Estimates for ideal, clean interfaces

| Crystal | Functional | Remark | Work of separation per unit area [J m⁻²] |
|---|---|---|---|
| MoB(001) (I4<sub>1</sub>/amd) deposited on Fe<sub>2</sub>B(001) (I4/mcm) | surrogate r²SCAN+rVV10 | - | 6.18 |
| P63/mmc WB2(0001) on Fm-3m ZrO2(111) | surrogate r²SCAN+rVV10 | this method failed a lab check: work of separation | 2.11 |